Surrogate-model predictions

1. polar orthorhombic HfO2, vacancy on the Hf sublattice directly beside La at a site normally held by Hf: estimated HSE06 reaction energy gain for La_Hf(-1) + v_Hf(0) → La_Hf–v_Hf(-1) 0.91 eV
2. hexagonal GeO2, nearest-neighbor pair of Nb substituting for Ge and substitutional N on the O sublattice: ML-estimated HSE06 binding energy (positive if they attract) (N_O(0) + Nb_Ge(+1) → N_O–Nb_Ge(+1)) -0.07 eV
3. zircon (ZrSiO4), Se_O-N_i complex: estimated HSE06 charge-conserving binding energy for Se_O(0) + N_i(+2) → Se_O–N_i(+2) 0.58 eV
4. monoclinic ZrO2 (space group P21/c), extra, interstitial chromium atom beside magnesium on the zirconium site: estimated HSE06 pair binding energy at total charge -2 0.58 eV
5. h-BN, extra Fe atom between lattice sites as a nearest neighbour of Al at a site normally held by B: ML-predicted HSE06 binding energy (positive if they attract) (Al_B(-1) + Fe_i(0) → Al_B–Fe_i(-1)) 1.89 eV
6. cubic GaAs, interstitial Be atom and La occupying one Ga site side by side: ML-predicted HSE06 binding energy (positive if they attract) (La_Ga(0) + Be_i(+2) → La_Ga–Be_i(+2)) 0.29 eV
7. cubic Sc2O3 (space group Ia-3), La_Sc-Mg_Sc complex: estimated HSE06 binding energy (positive if they attract) (La_Sc(0) + Mg_Sc(-1) → La_Sc–Mg_Sc(-1)) 0.2 eV
8. germanium, vanadium at an interstitial site paired with a substitutional zinc dopant: ML-estimated hybrid DFT (HSE06) pairing energy for (Zn_Ge-vanadium_i)^{×} formed from Zn_Ge′′ + vanadium_i^{••} (positive if bound) 1.41 eV